compound	symmetry	theory	predicted band gap [eV]
BeZn2In3Ga3Te6S6	C2	ML-HSE	2.1
orthorhombic NaMg2F5	Cmcm	ML-HSE	8.9